{"compound": "amorphous zirconium-antimony-tellurium-selenium (13 at.% Zr, 34 at.% Sb, 14 at.% Te and 39 at.% Se)", "method": "ML-r2SCAN+rVV10", "remark": "a learned potential made the glass", "modulus of elasticity [GPa]": 26.2}
{"compound": "amorphous indium-tellurium-selenium (6 at.% In, 53 at.% Te and 41 at.% Se)", "method": "ML-r2SCAN+rVV10", "remark": "a learned potential made the glass", "modulus of elasticity [GPa]": 18.7}